At the ML-r2SCAN level, a NbRh3 contact to InGaAs2(001) shows a specific interface energy γ_i of 0.73 J/m2.
According to ML-r2SCAN, Bi2MnSnS6 [P21] has an ion-clamped dielectric constant (r²SCAN) of 9.3.
At the ML-r2SCAN+U+rVV10 level, CrO(SO4) [P4/n] (remark: without LO-TO splitting) shows a highest Γ-point phonon frequency of 1155 cm⁻¹.
According to ML-r2SCAN, a neutral vacant niobium site in RuNbTa [P3m1] (under niobium-rich conditions) has an E_f of 3.06 eV.
According to ML-r2SCAN+rVV10 with HSE06 band edges, Fm-3m MgO(100) on Pnma CsPbBr3(010) has a VBO (MgO relative to CsPbBr3) of -0.81 eV.
At the ML-r2SCAN level, the (20-1) surface of BaCoO3 [C2/m] shows a surface formation energy of 0.65 J/m2.
According to an ML model of the study of adsorption in HSE06+D4 (starting from r2SCAN's structures), a (201)-oriented surface of PdScMg [Cc] has an E_ads(H) from HSE06+D4 of -0.98 eV.
At the ML-r2SCAN+rVV10 level, a (110)-oriented surface of AuZn2Ge [F-43m] shows a surface formation energy of 0.63 J/m2.
At the ML model of an optimally tuned hybrid with spin-orbit coupling level, LuO4Br [Pca21] shows a predicted electronic band gap of 6.11 eV.
According to ML-r2SCAN, Na2CeTeO6 [R-3] has a bulk modulus of 107 GPa.
At the ML-r2SCAN+U level, a (112)-oriented surface of CoF2·2H2O [P-1] (from the bulk band edges) shows an IP of 6.40 eV.
At the ML-HSE06 + spin-orbit coupling level, the In0.4375Ga0.5625As0.1875P0.8125/InP heterojunction on a (001) GaAs0.8125Sb0.1875 substrate (remark: this method failed a lab check) shows a VBO (In0.4375Ga0.5625As0.1875P0.8125 relative to InP) of 0.04 eV.